HgCdBr4 (space group R-3m); ML-r²SCAN+rVV10; K$_{0}$ 20 GPa
monoclinic Hf$_{6}$Zn$_{3}$SnPt$_{2}$ (space group No. 9); ML-r2SCAN; K$_{0}$ 138 GPa
monoclinic Sr$_{2}$Sn$_{3}$PbSe$_{9}$O$_{3}$ (space group No. 14); ML-r2SCAN; K$_{0}$ 33 GPa
orthorhombic CoVC$_{2}$ (space group No. 63); ML-r2SCAN; K$_{0}$ 293 GPa
tetragonal LiZr$_{2}$(AsO$_{4}$)$_{3}$ (space group No. 136); ML-r2SCAN; K$_{0}$ 102 GPa
Y2Sc3 (space group P4/mmm); ML-r2SCAN; K$_{0}$ 46 GPa
monoclinic Y$_{6}$LiS$_{5}$ (space group No. 12); ML-r2SCAN; K$_{0}$ 81 GPa
Al16Cr3Co21 (space group P-3m1); ML-r2SCAN; K$_{0}$ 185 GPa
rhombohedral K$_{3}$MnRh$_{3}$S$_{8}$ (space group No. 166); ML-r²SCAN+rVV10; K$_{0}$ 57 GPa
tetragonal RuRhSn$_{4}$ (space group No. 140); ML-LDA; K$_{0}$ 136 GPa
monoclinic C$_{6}$H$_{6}$SrBi$_{8}$O$_{4}$ (space group No. 15); ML-r²SCAN+rVV10; K$_{0}$ 25 GPa
trigonal Dy$_{5}$SnW$_{2}$O (space group No. 164); ML-r²SCAN+rVV10; K$_{0}$ 99 GPa
orthorhombic Y$_{2}$Rh$_{4}$Ga$_{5}$ (space group No. 69); ML-r2SCAN; K$_{0}$ 125 GPa
Ca3Pm2Mg4SnIr3 (space group P2/m); ML-r2SCAN; K$_{0}$ 58 GPa
rhombohedral Y$_{3}$Cu$_{2}$Sb$_{2}$ (space group No. 166); ML-r2SCAN; K$_{0}$ 73 GPa
monoclinic KCuCrSe$_{3}$ (space group No. 11); ML-r2SCAN; K$_{0}$ 38 GPa
tetragonal CsMg$_{4}$P$_{3}$ (space group No. 123); ML-r²SCAN+rVV10; K$_{0}$ 35 GPa
rhombohedral CsBa$_{3}$Bi$_{3}$SnO$_{12}$ (space group No. 166); ML-r²SCAN+rVV10; K$_{0}$ 131 GPa
triclinic Hf$_{2}$SiSnPb$_{2}$O$_{12}$ (space group No. 1); ML-r2SCAN; K$_{0}$ 170 GPa
orthorhombic SrPdS$_{2}$ (space group No. 63); ML-r²SCAN+U; K$_{0}$ 50 GPa
orthorhombic Mg$_{2}$In$_{3}$Pd$_{25}$ (space group No. 51); ML-r2SCAN; K$_{0}$ 165 GPa
PdSbF6 (space group Fm-3m); ML-r2SCAN; K$_{0}$ 59 GPa
orthorhombic SrCu$_{10}$O$_{6}$ (space group No. 41); ML-r²SCAN+U; K$_{0}$ 78 GPa
triclinic Cd$_{15}$CrMg$_{16}$C$_{32}$ (space group No. 1); ML-r2SCAN; K$_{0}$ 85 GPa